About these data: all values are estimated by a machine-learned model of the named method and are neither calculated nor measured. Some random noise has been added.

Applied to Sb on Si's site next to Sc on Si's site in diamond cubic Si (Fd-3m), ML-estimated HSE06 gives the Eb (neutral defects, positive if bound) as 1.82 eV.
For a S–Zn defect pair (S_Si–Zn_Si) in Si, the binding energy (positive if they attract) (between neutral defects) expected from ML-estimated HSE06 is 3.04 eV.
[ML-estimated HSE06] The pair binding energy (positive = bound) for neutral pair from neutral constituents for the vacancy–nickel complex (Va_{Si}–Ni_{Si}) in Si (silicon) is 1.82 eV.
Method: ML-estimated HSE06; property: pair binding energy (neutral pair from neutral constituents, positive = bound); structure: a defect pair of an Ag substitutional and interstitial vanadium in Ge; value: about 1.72 eV.
If you need the interstitial binding energy (relative to the existing neutral cluster and a distant neutral interstitial, positive if bound) for the Pd interstitial bound to a complex of one vacancy and one Zn on adjoining lattice sites in Si (silicon), ML-estimated HSE06 gives 3.9 eV.
